According to ML-r2SCAN, Ca3MgZr6Ag4Ge2Pd4 (C2/m) has an unscreened plasma frequency of 2.09 eV.

According to ML-r2SCAN, SrPt₃Ge (P3m1, no. 156) has an estimated bandgap of 0.00 eV.